Machine-learning estimates, not calculations

Compound; Functional; Remark; W_sep [J m-2]
P213 RhSi(111) on P-3m1 La2O3(0001); ML-estimated r2SCAN+rVV10; this method failed a lab check: work of separation; 1.73
Cmc21 WP2(010) on Pm-3n V3Ge(100); ML-estimated r2SCAN+rVV10; -; 3.18
Ti3AlC(111) [Pm-3m] with a platinum(111) [Fm-3m] overlayer; ML-estimated r2SCAN+rVV10; -; 6.02
ErMg(110) [Pm-3m] with an AuZn(111) [Pm-3m] overlayer; ML-estimated r2SCAN+rVV10; -; 2.98
Sr2Nb5O9(001) [P4/mmm] with a beryllium(0001) [P63/mmc] overlayer; ML-estimated r2SCAN+rVV10; -; 1.44
NaInSe2(01-12) [R-3m] with a terbium oxytelluride (102) [I4/mmm] overlayer; ML-estimated r2SCAN+rVV10; -; 0.57
Ba3SnO(110) [Pm-3m] with a praseodymium dihydride (110) [Fm-3m] overlayer; ML-estimated r2SCAN+rVV10; -; 0.8
lanthanum phosphate (010) (monazite type) covered by aluminum(111); ML-estimated r2SCAN+rVV10; this method failed a lab check: a work of adhesion's change between two substrates; 0.57